Machine-learning estimates, not calculations

ML-estimated HSE06 gives a single Si atom replacing Hf paired with the B-on-Hf substitution at nearest-neighbour distance in monoclinic HfO2 a complex binding energy, B_Hf(+1) + Si_Hf(+1) → B_Hf–Si_Hf(+2) of 1.1 eV.